At the ML-r2SCAN+rVV10 level, B1 LiF(100) deposited on tetragonal SrAu<sub>2</sub>O<sub>4</sub>(100), lattice match 2 (remark: this method failed a lab check) shows a separation work of 0.52 J/m2.
At the ML-r2SCAN+rVV10 with HSE06 band edges level, a TaN(11-20) (P-62m)/orthorhombic K<sub>2</sub>S<sub>3</sub>(100) Schottky contact (remark: this method failed a lab check) shows an E<sub>c</sub> − E<sub>F</sub> at the interface of 1.63 eV.